Machine-learning estimates, not calculations

{"formula": "cubic GaP", "sg": "F-43m", "case": "Sb hopping between interstitial positions, zinc-blende, triply positive", "xc": "ML-r2SCAN", "migration barrier [eV]": 1.59}
{"formula": "HfZrO4", "sg": "Pc", "case": "Ba on Hf's site next to F on O's site, an ordered alloy", "xc": "estimated HSE06", "binding energy (energy released on pairing) for Ba_Hf⁰ + F_O¹⁺ ⇌ (Ba_Hf-F_O)¹⁺ [eV]": 0.59}
{"formula": "cubic C", "sg": "Fd-3m", "case": "migration of the Re_C–v_C pair, diamond-cubic, singly negative", "xc": "estimated r2SCAN", "migration barrier [eV]": 8.33}
{"formula": "MgO", "sg": "Fm-3m", "case": "Y on Mg's site next to interstitial H", "xc": "ML-estimated HSE06", "remark": "shallow levels aren't counted", "(2+/0) defect level above the top of the valence band [eV]": 4.11}
{"formula": "beta-Ga2O3", "sg": "C2/m", "case": "Al on Ga's site next to N on O's site", "xc": "estimated HSE06", "remark": "shallow levels aren't counted", "(2+/1+) defect level below the bottom of the conduction band [eV]": 3.13}
{"formula": "cassiterite (SnO2)", "case": "C at the O position neighboring Si at the Sn position", "xc": "ML-estimated HSE06", "binding energy (energy released on pairing) for n-type limit, EF = Ec [eV]": 0.62}
{"formula": "quartz-type GeO2", "case": "Ga at the Ge position neighboring Ti at the Ge position", "xc": "surrogate HSE06", "binding energy (energy released on pairing) for Ga_Ge¹⁺ + Ti_Ge⁰ ⇌ (Ga_Ge-Ti_Ge)¹⁺ [eV]": 0.37}
{"formula": "2H-WSe2", "sg": "P63/mmc", "case": "Be on W's site next to Nb on W's site", "xc": "ML-estimated HSE06", "binding energy (energy released on pairing) for Be_W²⁻ + Nb_W¹⁻ ⇌ (Be_W-Nb_W)³⁻ [eV]": -0.86}
{"formula": "tetragonal ZrO2", "sg": "P42/nmc", "case": "Si hopping between interstitial positions, tetragonal, doubly positive", "xc": "ML-predicted r2SCAN", "migration barrier [eV]": 1.81}
{"formula": "θ-Al2O3", "case": "C at the O position neighboring the Cu interstitial", "xc": "ML-estimated HSE06", "remark": "shallow levels aren't counted", "(1+/0) defect level above the top of the valence band [eV]": 3.27}
{"formula": "sinoite (Si2N2O)", "case": "Co interstitial neighboring the H interstitial", "xc": "ML-predicted HSE06", "remark": "shallow levels aren't counted", "(2+/0) defect level above the top of the valence band [eV]": 2.67}
{"formula": "YF3", "sg": "Pnma", "case": "Hf migration by the interstitial mechanism, orthorhombic, charge +2", "xc": "ML-r2SCAN", "migration barrier [eV]": 1.79}
{"formula": "Si-I", "case": "substitutional vanadium neighboring the F interstitial", "xc": "ML-estimated HSE06", "binding energy (energy released on pairing) for vanadium_Si⁰ + F_i¹⁻ ⇌ (vanadium_Si-F_i)¹⁻ [eV]": 0.82}
{"formula": "4H-SiC", "case": "Sc at the Si position neighboring the Mn interstitial", "xc": "surrogate HSE06", "remark": "shallow levels aren't counted", "(2+/1+) defect level above the top of the valence band [eV]": 0.58}
{"formula": "rhombohedral AlLaO3", "sg": "R-3c", "case": "Li at the Al position neighboring Mg at the Al position", "xc": "surrogate HSE06", "binding energy (energy released on pairing) for p-type limit, EF = Ev [eV]": 0.2}
{"formula": "B3 AlAs", "case": "In at the Al position neighboring K at the Al position", "xc": "surrogate HSE06", "remark": "shallow levels aren't counted", "(1-/2-) defect level above the top of the valence band [eV]": 1.08}
{"formula": "beta-Si3N4", "sg": "P63/m", "case": "P on N's site next to Si on N's site", "xc": "ML-estimated HSE06", "binding energy (energy released on pairing) for P_N¹⁺ + Si_N¹⁺ ⇌ (P_N-Si_N)²⁺ [eV]": 0.72}
{"formula": "cubic ZnSe", "sg": "F-43m", "case": "migration of the As_Se–v_Se pair, zinc-blende, net charge 0", "xc": "estimated r2SCAN", "migration barrier [eV]": 1.94}
{"formula": "InP", "sg": "F-43m", "case": "Hf migration by the interstitial mechanism, zinc-blende, charge +1", "xc": "ML-r2SCAN", "migration barrier [eV]": 1.47}
{"formula": "zinc-blende GaSb", "case": "W at the Ga position neighboring the Cr interstitial", "xc": "surrogate HSE06", "binding energy (energy released on pairing) for EF = Ev + Eg/2 [eV]": 0.46}
{"formula": "Ni", "sg": "Fm-3m", "case": "Ca migration by the vacancy mechanism, fcc, on Ni's site, paired with a vacancy of Ni", "xc": "ML-r2SCAN", "migration barrier [eV]": 1.51}
{"formula": "2H-MoS2", "sg": "P63/mmc", "case": "Ba on Mo's site next to Nb on Mo's site", "xc": "ML-HSE06", "remark": "shallow levels aren't counted", "(0/1-) defect level above the top of the valence band [eV]": 0.24}
{"formula": "cubic BAs", "sg": "F-43m", "case": "In at the B position neighboring the O interstitial", "xc": "estimated HSE06", "binding energy (energy released on pairing) for In_B⁰ + O_i⁰ ⇌ (In_B-O_i)⁰ [eV]": -0.01}
{"formula": "alpha-SnO", "sg": "P4/nmm", "case": "interstitial Cl next to interstitial Mn", "xc": "ML-predicted HSE06", "binding energy (energy released on pairing) for neutral pair from neutral constituents [eV]": 1.24}